Machine-learning estimates, not calculations

a NbRu(111)/hafnium diboride (10-11) junction was studied in surrogate r²SCAN+rVV10, where its ideal work of separation (W_sep) equals 4.64 J/m^2.
a lanthanum hafnate (110)/gallium antimonide (110) junction was studied in surrogate r²SCAN+rVV10, where its ideal work of separation (W_sep) equals 0.46 J/m^2.
I4/mcm Ta2Ni(101) on R-3c TeO3(01-12) was studied in surrogate r²SCAN+rVV10 (remark: this method failed a lab check: work of separation), where its ideal work of separation (W_sep) equals 8.32 J/m^2.
Within surrogate r²SCAN+rVV10, a zinc gallium selenide (001)/potassium zinc fluoride (100) junction is found to have an ideal work of separation (W_sep) of 0.72 J/m^2.